Compound & Space group & Method & Elastic modulus c12 [GPa] \\
\hline
Ga4Rh2N6F3 & #165 & ML-r2SCAN & 115 \\
Sc2Pd4Pt2B (scandium palladium platinum boride) & #38 & ML-r2SCAN & 137 \\
IrGe5 (iridium germanide) & #140 & ML-r2SCAN & 70 \\
La2SnSi (lanthanum tin silicide) & #11 & ML-r2SCAN & 37 \\
Y-Mg-Cd-Cu compound YMg2Cd3Cu12 & #119 & ML-r2SCAN & 78 \\
Sr3Ga2As4 (strontium gallium arsenide) & #58 & ML-r2SCAN & 27 \\
Ra6Ni5Ge4MoO22 & #6 & ML-r2SCAN+U & 61 \\
La2Rh3Ir2B4 (lanthanum rhodium iridium boride) & #69 & ML-r2SCAN & 115 \\
C9H6F3NOSe & P21 & ML-r2SCAN+rVV10 & 8 \\
GaMnCl3 & P63/mmc & ML-r2SCAN+U+rVV10 & 15 \\
SrF6As2 & P4/mmm & ML-r2SCAN & 28 \\
Sr-Pd-Au compound SrPd2Au & #63 & ML-r2SCAN & 65 \\
ScMn3C2 & Amm2 & ML-r2SCAN & 97 \\
Ti2WCoPt2Al2 & #115 & ML-r2SCAN & 110 \\
Sc-Rh-Ir-Ga compound ScRhIrGa2 & #119 & ML-r2SCAN & 137 \\
Ca2BiTaO6 (calcium bismuth tantalum oxide) & #4 & ML-r2SCAN & 77 \\
Ti2AlN (titanium aluminum nitride) & #107 & ML-r2SCAN & 85 \\
SrBeSnS4 (strontium beryllium tin sulfide) & #43 & ML-r2SCAN+rVV10 & 25 \\
KCr5Se8 (potassium chromium selenide) & #12 & ML-r2SCAN & 29 \\
B3O & #62 & ML-r2SCAN & 84 \\
CdAs2Te4 & #166 & ML-r2SCAN+rVV10 & 28 \\
Ta2PtP (tantalum platinum phosphide) & #11 & ML-r2SCAN & 184 \\
Ga-Cu-In compound Ga4CuIn3 & #123 & ML-r2SCAN & 49 \\
SrPd8Ge4 (strontium palladium germanide) & #87 & ML-r2SCAN & 108 \\